Output of a DFT surrogate.

We ran ML-r²SCAN+rVV10 and HSE06 on CaGaMnO₅Sr in C2, #5 and found that its static dielectric constant κ is 14. We ran ML-r2SCAN on O₉P₃Y in C2/c, #15 and found that its static dielectric constant κ is 5.7. We ran ML-r²SCAN and PBEsol+U on ordered Mg₀.₅Zn₁.₅Te₂Se₁.₅S₁.₅ in R3m, #160 and found that its static dielectric constant κ is 21. We ran ML-r²SCAN and r²SCAN+rVV10 on AcAgTeSe in R-3m and found that its static dielectric constant κ is 14. We ran ML-r2SCAN on C₂H₇ClN₄O₄S in P1̄, #2 and found that its static dielectric constant κ is 4.4. We ran ML-r2SCAN on orthorhombic langbeinite-type Cd₂O₁₂S₃Tl₂ and found that its static dielectric constant κ is 13. When CaFeLaO₆Sn in P2₁, #4 is calculated with ML-r²SCAN+U and HSE06, the static dielectric constant κ is 23. When Ce₆CrO₁₈SSr₆ in R3̄, #148 is calculated with ML-r²SCAN+U and HSE06, the static dielectric constant κ is 23. When AgYO2 in R-3m is calculated with ML-r2SCAN, the static dielectric constant κ is 10. When H₇IO₁₂S₃ in P1̄, #2 is calculated with ML-r²SCAN and r²SCAN+rVV10, the static dielectric constant κ is 6.3. We ran ML-r²SCAN+U+rVV10 and HSE06 on GeO₃₂VW₇Y₇ in P1, #1 and found that its static dielectric constant κ is 18. When Ga₂O₄Zn in Fd3̄m, #227 is calculated with ML-r²SCAN+U, the static dielectric constant κ is 10. When Cu₂Se₄SiZn in I4̄2m, #121 is calculated with ML-r2SCAN, the static dielectric constant κ is 11. When ordered Rb₂CoSi₀.₅Ge₀.₅O₄ in Cmc2₁, #36 is calculated with ML-r²SCAN+U, with HSE06's ε∞, the static dielectric constant κ is 8. When As₂Cu₂F₁₃KZn in R3c, #161 is calculated with ML-r²SCAN+U and HSE06, the static dielectric constant κ is 7. We ran ML-r²SCAN+U and HSE06 on CrInNiO₄ in P6₃mc, #186 and found that its static dielectric constant κ is 10.